Within an ML model of a dielectric-dependent hybrid with spin–orbit coupling, a BaₓPb₁₋ₓTiO₃ (x = 0.5)/sodium niobate heterostructure, strained to SrTiO₃ (001) (remark: this method failed a lab check) is found to have an electron barrier from the first layer into the second of -0.15 eV.

Within ML-r²SCAN+rVV10, from the Fermi surface, cubic La₆SnAu₃S₃ (P-43m) is found to have a mean plasma frequency of 2.03 eV.

orthorhombic SnSc₆S₄ (Cmcm) was studied in ML-hybrid DFT (HSE06), where its predicted band gap equals 0.00 eV.

Ca5Al2Co6Si5Ge3 (R-3m) was studied in ML-r²SCAN, quasi-harmonic to first order, where its mean linear thermal expansion at 300 K by r2SCAN equals 11.3 10⁻⁶/K.

Si₀.₈₁Ca₀.₁₅B₀.₀₄O₀.₃₈N₀.₉₇ glass was studied in ML-DFT (r2SCAN) (remark: a learned potential made the glass), where its static dielectric constant equals 8.8.

Within ML-DFT (r2SCAN), YZn on SiGe(110) is found to have an interface energy of -0.72 J/m².

triclinic Ca₂FeWO₆ (P-1) (T/K = 300) was studied in ML-r²SCAN+U, where its isotopically pure lattice thermal conductivity equals 3.8 W/(m K).

Within ML-DFT (r2SCAN), trigonal Rb₃V₅O₁₄ (P31m) is found to have a mean electron mass of 2.55 electron masses.

Within ML-DFT (r2SCAN), triclinic TmLuH₃NO₃ (P-1) is found to have a shear modulus of 41.2 GPa.

AlAs0.625P0.375/Al0.6875Ga0.3125As on GaAs(110) was studied in ML-HSE06 with spin–orbit coupling (remark: this method failed a lab check), where its hole barrier from the first layer into the second equals -0.32 eV.

Within ML-r²SCAN+rVV10, the monoclinic CsPb(BF₄)₃(010) surface (Cm) (from the bulk band edges) is found to have an ionization potential of 9.44 eV.

Within ML-DFT (r2SCAN), trigonal ordered Hf₀.₅Ti₁.₅Sb (P312) is found to have a bulk modulus of 119 GPa.